A fitted model's guesses for known or invented materials (not first-principles results).

Q: What does ML-r2SCAN give for In2CuAsS2 (space group I-4m2) (remark: without LO-TO splitting)?
A: The highest zone-center phonon frequency is 292 cm-1.

Q: What does ML-r2SCAN give for manganese(II) selenate (space group Pmn2_1) (remark: without LO-TO splitting)?
A: The highest zone-center phonon frequency is 902 cm-1.

Task: estimate the ML-r2SCAN result for ScHfIrPd (space group F-43m) (remark: without LO-TO splitting).
Answer: highest zone-center phonon frequency 212 cm-1

Task: estimate the ML-r2SCAN result for Au2CuF8 (space group P2_1/c) (remark: without LO-TO splitting).
Answer: highest zone-center phonon frequency 629 cm-1

Task: estimate the ML-r²SCAN+rVV10 result for LuCsSiS4 (space group P2_12_12_1) (remark: without LO-TO splitting).
Answer: highest zone-center phonon frequency 571 cm-1

Q: What does ML-r²SCAN+rVV10 give for indium thioiodide (space group P2_1/c) (remark: without LO-TO splitting)?
A: The highest zone-center phonon frequency is 340 cm-1.

Task: estimate the ML-r2SCAN result for Ga2MgGeS6 (space group P-42m) (remark: without LO-TO splitting).
Answer: highest zone-center phonon frequency 417 cm-1

Q: What does ML-r2SCAN give for MoBeCa2N4 (space group Pmn2_1) (remark: without LO-TO splitting)?
A: The highest zone-center phonon frequency is 919 cm-1.

Q: What does ML-r2SCAN give for CeRhAs (space group Pnma) (remark: without LO-TO splitting)?
A: The highest zone-center phonon frequency is 223 cm-1.

Q: What does ML-r2SCAN give for Ti3SiC (space group F-43m) (remark: without LO-TO splitting)?
A: The highest zone-center phonon frequency is 662 cm-1.

Q: What does ML-r²SCAN+rVV10 give for Cd2ZnNa6Ge3S12 (space group C2/c) (remark: without LO-TO splitting)?
A: The highest zone-center phonon frequency is 418 cm-1.

Task: estimate the ML-r2SCAN result for Pd4GaZrCa2 (space group Cmm2) (remark: without LO-TO splitting).
Answer: highest zone-center phonon frequency 233 cm-1